SiGe (110) covered by zirconium by ML-r2SCAN with HSE06 band edges (remark: this method failed a lab check) => n-type Schottky barrier 0.60 eV